compound, theory, remark, result
orthorhombic Sc2Se3 (001) on top of 6H SiC (0001)B, ML-r²SCAN+rVV10 with HSE06 band edges, -, VBM of Sc2Se3 relative to SiC 0.37 eV
cubic GaSb (111)A on top of rhombohedral CaCN2 (01-12), ML-r²SCAN+rVV10 with HSE06 band edges, -, VBM of GaSb relative to CaCN2 2.60 eV
triclinic Ca2V2O7 (001) on top of cubic SnTe (110), ML-r²SCAN+rVV10 with HSE06 band edges, -, VBM of Ca2V2O7 relative to SnTe -4.27 eV
Pnma PrScO3(100) on Pbam PbZrO3(001), ML-r²SCAN+rVV10 with HSE06 band edges, 4f levels left out, VBM of PrScO3 relative to PbZrO3 -0.79 eV
tetragonal AgAuF4 (112) on top of trigonal SrMg2As2 (0001), ML-r²SCAN+rVV10 with HSE06 band edges, -, VBM of AgAuF4 relative to SrMg2As2 -1.39 eV
I4/mmm Ba4Sb2O(001) on R-3c GaF3(10-14), ML-r²SCAN+rVV10 with HSE06 band edges, -, VBM of Ba4Sb2O relative to GaF3 6.81 eV
"tetragonal Ba2ZrO4 (001) on top of cubic BaZrO3 (100), coincidence cell 2", ML-r²SCAN+rVV10 with HSE06 band edges, -, VBM of Ba2ZrO4 relative to BaZrO3 0.09 eV
rhombohedral Sb2Te3 (0001) on top of GaSe (0001) [P-6m2], ML-r²SCAN+rVV10 with HSE06 band edges, -, VBM of Sb2Te3 relative to GaSe 0.68 eV
"cubic CuI (110) on top of cubic GaN (100), coincidence cell 2", ML-r²SCAN+rVV10 with HSE06 band edges, -, VBM of CuI relative to GaN 1.60 eV
cubic RbCl (110) on top of cubic BeTe (110), ML-r²SCAN+rVV10 with HSE06 band edges, -, VBM of RbCl relative to BeTe -3.61 eV
P-4m2 Si3Ge(112) [diamond structure (110)] on Pm-3m KZnF3(110), ML-r²SCAN+rVV10 with HSE06 band edges, -, VBM of Si3Ge relative to KZnF3 4.48 eV
"cubic ZnGa2O4 (111) on top of orthorhombic InI (001), coincidence cell 2", ML-r²SCAN+rVV10 with HSE06 band edges, -, VBM of ZnGa2O4 relative to InI -2.76 eV
rhombohedral Sr3P2O8 (01-12) on top of orthorhombic Sb2S3 (100), ML-r²SCAN+rVV10 with HSE06 band edges, -, VBM of Sr3P2O8 relative to Sb2S3 -1.99 eV
tetragonal TlAlF4 (001) on top of cubic BaSnO3 (100), ML-r²SCAN+rVV10 with HSE06 band edges, -, VBM of TlAlF4 relative to BaSnO3 -0.85 eV
P-3m1 CaMg2Bi2(10-11) on Pnma SrHfO3(010), ML-r²SCAN+rVV10 with HSE06 band edges, -, VBM of CaMg2Bi2 relative to SrHfO3 4.79 eV
orthorhombic Ba2ZnAs2 (110) on top of tetragonal FeGa3 (001), ML-r²SCAN+rVV10 with HSE06 band edges, -, VBM of Ba2ZnAs2 relative to FeGa3 0.01 eV
P-31m CdAs2O6(10-11) on F-43m BAs(110), ML-r²SCAN+rVV10 with HSE06 band edges, -, VBM of CdAs2O6 relative to BAs -3.48 eV
hexagonal MoTe2 (0001) on top of rhombohedral Ga2O3 (0001), ML-r²SCAN+rVV10 with HSE06 band edges, -, VBM of MoTe2 relative to Ga2O3 1.99 eV
tetragonal AlGaAs2 (100) [zincblende (110)] on top of cubic ZnSe (100), ML-r²SCAN+rVV10 with HSE06 band edges, -, VBM of AlGaAs2 relative to ZnSe 0.65 eV
cubic Mg2Si (111) on top of rhombohedral Bi2Te2Se (0001), ML-r²SCAN+rVV10 with HSE06 band edges, -, VBM of Mg2Si relative to Bi2Te2Se 1.04 eV
tetragonal CuPN2 (101) on top of tetragonal GeO2 (110), ML-r²SCAN+rVV10 with HSE06 band edges, -, VBM of CuPN2 relative to GeO2 2.30 eV
rhombohedral Ba3P2O8 (0001) on top of orthorhombic AlGaN2 (100) [wurtzite (11-20)], ML-r²SCAN+rVV10 with HSE06 band edges, -, VBM of Ba3P2O8 relative to AlGaN2 -1.86 eV
rhombohedral Sb2Te3 (0001) on top of orthorhombic BaPdS2 (010), ML-r²SCAN+rVV10 with HSE06 band edges, -, VBM of Sb2Te3 relative to BaPdS2 0.29 eV
Pna21 CdP2(100) on P63/mmc InGaO3(0001), ML-r²SCAN+rVV10 with HSE06 band edges, -, VBM of CdP2 relative to InGaO3 2.70 eV
Pnma ThSe2(101) on I4/mmm Ba2ZrO4(001), ML-r²SCAN+rVV10 with HSE06 band edges, -, VBM of ThSe2 relative to Ba2ZrO4 0.26 eV
monoclinic SnNb2O6 (100) on top of rhombohedral CaSnO3 (0001), ML-r²SCAN+rVV10 with HSE06 band edges, -, VBM of SnNb2O6 relative to CaSnO3 2.01 eV
cubic BP (110) on top of hexagonal CaAgAs (10-10), ML-r²SCAN+rVV10 with HSE06 band edges, -, VBM of BP relative to CaAgAs -0.94 eV
cubic BaO (100) on top of tetragonal AgAlTe2 (103), ML-r²SCAN+rVV10 with HSE06 band edges, -, VBM of BaO relative to AgAlTe2 -0.38 eV
cubic CdTe (110) on top of cubic CdTe (100), ML-r²SCAN+rVV10 with HSE06 band edges, -, VBM of the film relative to the substrate 0.02 eV
cubic SrF2 (111) on top of cubic BaZrO3 (100), ML-r²SCAN+rVV10 with HSE06 band edges, -, VBM of SrF2 relative to BaZrO3 -3.13 eV
cubic LiF (100) on top of rhombohedral NaInSe2 (11-20), ML-r²SCAN+rVV10 with HSE06 band edges, -, VBM of LiF relative to NaInSe2 -4.42 eV
monoclinic BiSe2 (100) on top of tetragonal AgAlTe2 (103), ML-r²SCAN+rVV10 with HSE06 band edges, -, VBM of BiSe2 relative to AgAlTe2 -0.17 eV